Surrogate-model predictions

At the ML-DFT-r2SCAN level, Ti3Nb9Ga3Sb [P-31m] shows a predicted SOC-corrected band gap of 0.00 eV.
According to ML-DFT-r2SCAN, Ba$_{2}$Tm$_{4}$WSe$_{2}$S$_{4}$O$_{5}$ [P2$_{1}$/c, monoclinic] has an average phonon frequency ⟨ω⟩ of 231 cm-1.
According to ML-r²SCAN and HSE06, CaTa$_{8}$Zn$_{7}$O$_{28}$ [C2/c, monoclinic] has a birefringence magnitude of 0.052.
At the ML-DFT-r2SCAN level, ZrTa4Mo5 [P4/mmm] shows a lowest volume plasmon energy E$_{p}$ of 13.1 eV.
According to ML-DFT-r2SCAN, MnNiRh2 [P4/mmm] has a solar absorptivity of the opaque material of 29.2 %.
At the ML-DFT-r2SCAN level, Ba$_{3}$Ge$_{2}$As$_{4}$ [C2/c, monoclinic] shows a hole polaron effective mass of 1.05 m0.
According to ML-r²SCAN+rVV10 with HSE06 band edges, the ZrO$_{2}$ (110) (Fm$\bar{3}$m)/WS$_{2}$ (0001) (P6$_{3}$/mmc) interface has a CBO (ZrO$_{2}$ relative to WS$_{2}$) of 2.48 eV.
At the ML-r²SCAN+rVV10 level, C6H4Cl2NaN2S [P21/m] shows a vibrational contribution to the free energy at 1000 K of -61 meV per atom.
At the ML-r²SCAN+rVV10 level, La$_{6}$SnAs$_{2}$O$_{3}$ [C2/m, monoclinic] shows a mean imaginary dielectric constant ε₂ due to interband transitions at wavelengths of 800 to 2500 nm of 9.0.
According to ML-DFT-r2SCAN, a (1110)-oriented surface of Mg$_{4}$BeS$_{5}$ [I$\bar{4}$m2, tetragonal] has a predicted E$_{gap}$ at the surface of 3.82 eV.
At the ML-r²SCAN+rVV10 level, Tl$_{2}$PdBrCl$_{3}$ [Amm2, orthorhombic] shows an energy of cohesion of 3.00 eV/atom.
At the ML-r²SCAN+rVV10 level, glassy Si$_{27}$Zr$_{8.5}$O$_{51.6}$N$_{12.9}$ (remark: a learned potential made the glass) shows an average cation coordination number of 4.36.
At the ML-DFT-r2SCAN level, Nb$_{5}$RhPd$_{4}$ [P4/mmm, tetragonal] shows an imaginary part of the interband dielectric function at 1.25 eV of 43.8.
At the ML-r²SCAN shifted to the HSE06 gap level, As$_{2}$Te$_{3}$O$_{11}$ [P2$_{1}$/c, monoclinic] shows an ideal solar cell efficiency η (thickness L = 0.5 μm, direct absorption) of 0.0 %.
At the ML-DFT-r2SCAN level, LaRe6B [R-3m] shows an imaginary part of the interband dielectric function at 1.25 eV of 42.3.
At the ML-DFT-r2SCAN level, La$_{2}$Ti$_{2}$InGa$_{8}$As$_{3}$Rh$_{6}$ [P$\bar{4}$m2, tetragonal] shows an intensity reflection coefficient at 450 nm of 49.2 %.